{"formula": "P63/mmc Ru (0001) with a P-3m1 NiTe2 (0001) overlayer, lattice match 2", "xc": "ML-r2SCAN+rVV10", "remark": "this method failed a lab check", "work per unit area to separate the interface into two free surfaces [J/m²]": 2.3}